Estimates only: a machine-learned model predicted what each named method would give, and no value below is a calculation or measurement. Some random noise has been added.

[ML-estimated HSE] The complex binding energy (neutral pair from neutral constituents, positive means attraction) for a La_Y-Li_Y pair in cubic yttrium oxide is about 0.2 eV.
Density functional theory with ML-estimated HSE puts the pairing energy (energy released on pairing) for neutral defects for the Na–Ag complex (Na_Si–Ag_i) in quartz (silicon(IV) oxide) (P3221) at 7.9 eV.
When the Bi_Se–Mo_W pair in 2H-WSe₂ is treated with ML-estimated HSE, the binding energy (positive means attraction) for neutral pair from neutral constituents is 0.35 eV.
In ML-estimated HSE, the binding energy (positive if they attract) (between neutral defects) associated with the F-Pd pair (F<sub>i</sub>–Pd<sub>i</sub>) in CuAu-I ordered GaInAs<sub>2</sub> (an ordered alloy) is 0.58 eV.
Entry for Mn on Al's site next to P on As's site in zinc-blende AlAs (F-43m): ML-estimated HSE pair binding energy for neutral defects (energy cost of separating the pair) = 0.7 eV.
